Approximate values from a learned model for known or invented materials:

Calculations on a native Hg interstitial (Hg_i) in HgBeS2 [Pna21] (Δμ at the growth limit of lowest defect ΔHf) with ML-r2SCAN with HSE06 band edges (remark: further charges may be stable) yield a formation energy with the Fermi level at midgap of 2.4 eV.
With ML-r2SCAN, we obtain for a Ni3Mn gate on HfO2 (remark: a learned potential made the glass; this method failed a lab check) an effective metal work function of 4.3 eV.
With ML-r2SCAN+rVV10, we obtain for Fm-3m BaF2(111) on P-4m2 Ga2AsP(112) [zincblende (110)] (remark: this method failed a lab check) a W_sep of 0.7 J m-2.
Calculations on amorphous Ga51As28Mg21 oxide with ML-r2SCAN+rVV10 (remark: a learned potential made the glass) yield a mass density (ρ) of 4.6 g/cm³.